These calculated values have been blurred a little, so none is exact

diamond cubic Si, indium–boron defect pair (In(Si)–B(Si))
functional: approximate HSE
association energy (B(Si) (q = -1) + In(Si) (q = 0) ⇌ (B(Si)–In(Si)) (q = -1), > 0 is attractive): 0.37 eV

monoclinic ZrO2 (space group P21/c), Ta on Zr's site next to Y on Zr's site
functional: approximate HSE
association energy (Ta(Zr) (q = +1) + Y(Zr) (q = -1) ⇌ (Ta(Zr)–Y(Zr)) (q = 0), > 0 is attractive): 0.3 eV

HfZrO4 (space group Pc), magnesium–aluminum defect pair (Mg(Hf)–Al(Hf)), ordered alloy
functional: approximate HSE
remark: the host may rearrange around Al_Hf–Mg_Hf(+1); a lower state of Al_Hf–Mg_Hf(+1) may be missing; the host may rearrange around Mg_Hf(+1); a lower state of Mg_Hf(+1) may be missing
association energy (Al(Hf) (q = 0) + Mg(Hf) (q = +1) ⇌ (Al(Hf)–Mg(Hf)) (q = +1), > 0 is attractive): 1.65 eV

beta-Ga2O3 (space group C2/m), C on O's site next to Zr on Ga's site
functional: approximate HSE
remark: C_O–Zr_Ga(+5) has rearranged away from the named sites; C_O–Zr_Ga(+5) may not be converged; C_O(+5) may not be converged
association energy (Fermi level at the host's own trapped hole's level, > 0 is attractive): -1.97 eV

baddeleyite-type HfO2, zirconium–yttrium defect pair (Zr(Hf)–Y(Hf))
functional: approximate HSE
association energy (EF at midgap, > 0 is attractive): -0.07 eV

zincblende SiGe, vacancy–boron defect pair (V(Si)–B(Si)), ordered alloy
functional: approximate HSE
remark: B_Si–v_Si can rearrange into a lower defect; B_Si(-1) can rearrange into a lower defect
association energy (B(Si) (q = -1) + V(Si) (q = +1) ⇌ (B(Si)–V(Si)) (q = 0), > 0 is attractive): 0.73 eV

quartz (SiO2) (space group P3221), tin–hafnium defect pair (Sn(Si)–Hf(Si))
functional: approximate HSE
association energy (neutral pair from neutral constituents, > 0 is attractive): -0.06 eV

4H-SiC (space group P63mc), Ga on Si's site next to interstitial C
functional: approximate HSE
association energy (neutral pair from neutral constituents, > 0 is attractive): 2.04 eV

zinc-blende InP (space group F-43m), Be on In's site next to interstitial H
functional: approximate HSE
association energy (EF at the CBM, > 0 is attractive): 0.49 eV

wurtzite AlN, calcium–boron defect pair (Ca(Al)–B(Al))
functional: approximate HSE
association energy (B(Al) (q = 0) + Ca(Al) (q = -1) ⇌ (B(Al)–Ca(Al)) (q = -1), > 0 is attractive): 0.52 eV

wurtzite GaN, fluorine–carbon defect pair (F(N)–C(Ga))
functional: approximate HSE
association energy (C(Ga) (q = +1) + F(N) (q = +1) ⇌ (C(Ga)–F(N)) (q = +2), > 0 is attractive): 1.71 eV

alpha-Al2O3, lanthanum–gallium defect pair (La(Al)–Ga(Al))
functional: approximate HSE
association energy (Ga(Al) (q = 0) + La(Al) (q = 0) ⇌ (Ga(Al)–La(Al)) (q = 0), > 0 is attractive): -0.06 eV